Estimated by a model fitted to DFT

Crystal & Method & Remark & Ideal work of separation (W$_{sep}$) [J m-2] \\
\hline
cubic Sc$_3$InN(100) grown on cubic ZnS(110) & ML-r²SCAN+rVV10 & this method failed a lab check: work of separation & 1.53 \\
F-43m CdSe(110) on Pnma LaYO3(100) & ML-r²SCAN+rVV10 & - & 1.1 \\